Surrogate-model predictions

Task: estimate the surrogate HSE06 result for the nearest-neighbour configuration of Sr substituting for Si and a single Si interstitial in β-Si3N4.
Answer: energy released by the reaction Sr_Si(-2) + Si_i(+2) → Sr_Si–Si_i(0) 3.76 eV

Task: estimate the ML-predicted HSE06 result for one Sr atom in place of a host Zn atom immediately neighbouring B on the Zn sublattice in InGaZnO4 (P2/m) (an ordered alloy).
Answer: neutral-state association energy 0.42 eV

Task: estimate the surrogate HSE06 result for Be on Si's site next to Ge on C's site in 4H-SiC.
Answer: binding energy (Fermi level at the valence band's top) 2.58 eV

Task: estimate the ML-estimated HSE06 result for a lithium atom at an interstitial site beside carbon replacing an oxygen atom in polar orthorhombic HfO2.
Answer: fixed-charge binding energy for C_O(+6) + Li_i(+1) → C_O–Li_i(+7) -0.97 eV